monoclinic Sr2V3Co4SeO18 (P21/c, monoclinic) by ML-r2SCAN+U and HSE06 → low-frequency dielectric constant 12
tetragonal Li3CuCl5 (I4/mcm, tetragonal) by ML-r2SCAN and r2SCAN+rVV10 → low-frequency dielectric constant 10
huntite-type neodymium ferroborate by ML-r2SCAN → low-frequency dielectric constant 17
rhombohedral NaSmO2 (R-3m, rhombohedral) by ML-r2SCAN and r2SCAN+rVV10 → low-frequency dielectric constant 15
hexagonal HfAl3CuPbO9 (P63, hexagonal) by ML-r2SCAN → low-frequency dielectric constant 18
monoclinic Ba2Mn2P2O (C2/m, monoclinic) by ML-r2SCAN → low-frequency dielectric constant 17
trigonal ordered Sb0.5As1.5Y (P3m1, trigonal) by ML-r2SCANh → low-frequency dielectric constant 28
NaAsCl6·Cr2O (Imma) by ML-r2SCAN → low-frequency dielectric constant 11